Surrogate-model predictions for materials that may not exist (not simulated directly):

ML-r²SCAN+U+rVV10 run on KRbNi2Br3Cl3 (R3m) finished: phonon band center = 133 cm⁻¹